Estimated by a model fitted to DFT

Li (110) on top of NbSi2 (11−21) was studied in estimated r2SCAN+rVV10 (remark: this method has passed no lab check, and failed one on pairs that react), where its work of separation equals 2.16 J/m².

Within estimated r2SCAN+rVV10, Hf5Al3N (10-10) (P63/mcm) deposited on LaTaO4 (100) (P21/c) (remark: this method failed a lab check: work of separation) is found to have a work of separation of 1.2 J/m².

Within estimated r2SCAN+rVV10, TaMoN (001) (P4/nmm) deposited on Ag2BaGeS4 (001) (I-42m) (remark: this method failed a lab check: work of separation) is found to have a work of separation of 0.97 J/m².

Within estimated r2SCAN+rVV10, PdGa (111) (P213) deposited on W (111) (Im-3m) is found to have a work of separation of 4.16 J/m².

Within estimated r2SCAN+rVV10, Bi (0001) on top of LaOCl (001) (remark: this method failed a lab check: a work of adhesion's change between two substrates) is found to have a work of separation of 0.27 J/m².

Within estimated r2SCAN+rVV10, FeSn (20-21) (P6/mmm) deposited on Pd3Te2 (110) (Cmcm) is found to have a work of separation of 2.2 J/m².

Within estimated r2SCAN+rVV10, Bi(0001) on In2O3(11−20) (corundum structure) (remark: this method failed a lab check: a work of adhesion's change between two substrates) is found to have a work of separation of 0.52 J/m².

Cu3Au (100) (Pm-3m) deposited on Pd7Se4 (010) (P21212) was studied in estimated r2SCAN+rVV10, where its work of separation equals 2.72 J/m².